| formula | space group | case | theory | remark | result |
|---|---|---|---|---|---|
| Pd(001)/SiC(110) (zinc blende structure) | - | - | ML-r2SCAN+rVV10 | this method failed a lab check | work of separation 3.8 J/m² |
| Pm-3m YB6(111) on Fm-3m Cu(111) | - | - | ML-r2SCAN+rVV10 | this method failed a lab check | work of separation 2.4 J/m² |
| C3 Cu4 Pd4 Sb1 Se12 | P1 | (100) surface plane | ML-r2SCAN+rVV10 | - | surface energy 0.4 J/m² |
| Al12 Dy3 Mg3 N11 O9 | P4/mmm | - | ML-DFT-r2SCAN | - | electron effective mass 0.5 electron masses |
| melt-quenched amorphous SiTaOx (Si:Ta = 96:4) | - | - | ML-DFT-r2SCAN | a learned potential made the glass | formation energy -2.9 eV/atom |
| GaAs0.125Sb0.875/Al0.75Ga0.25As0.5625Sb0.4375 on InP(001) | - | - | ML-HSE06 + spin-orbit coupling | this method failed a lab check | electron barrier from the first layer into the second 0.1 eV |
| 1L WSi2N4/Ag(111) interface | - | - | ML-r2SCAN+rVV10 with HSE06 band edges | this method failed a lab check | electron barrier 0.7 eV |
| B1 Hf5 La3 S10 Sr3 | C2/m | - | ML-DFT-r2SCAN | - | shear modulus 54 GPa |
| crystalline Ru3ScN4/amorphous Al2O3 stack | - | - | ML-DFT-r2SCAN | a learned potential made the glass | unrelaxed work of separation 1.6 J/m² |
| O12 Pr6 Se1 | P6 | temperature: 300 | ML-DFT-r2SCAN | - | mean lattice thermal conductivity with one isotope of each element at 300 K by the Boltzmann equation in r2SCAN 4 W/(m K) |
| amorphous SiO2/HfO2 with an oxide layer of 75% La and 25% Ti | - | - | ML-DFT-r2SCAN | a learned potential made the glass; this method failed a lab check; the HfO2 is largely crystalline | threshold shift -0.50 V |
| crystalline Mo3Ni/amorphous HfO2 stack | - | - | ML-DFT-r2SCAN | a learned potential made the glass; this method failed a lab check | effective work function 4.1 eV |
| Gd2W2O7 | I41/a | - | ML-r2SCAN+U | - | bulk modulus 198 GPa |
| β-Al1.5In0.25Ga0.25O3/β-Al0.75In0.25GaO3 heterojunction, strained to β-Al1.5Ga0.5O3 (−201) | - | - | an ML model of a dielectric-dependent hybrid + spin-orbit coupling | this method failed a lab check | electron barrier from the first layer into the second -0.5 eV |
| ZnSe(110) covered by CoSn2 | - | - | ML-DFT-r2SCAN | - | interface energy 0.7 J/m² |
| Pb(111)/PdCoO2(01−11) (delafossite type) | - | - | ML-r2SCAN+rVV10 | this method failed a lab check | work of separation 1.5 J/m² |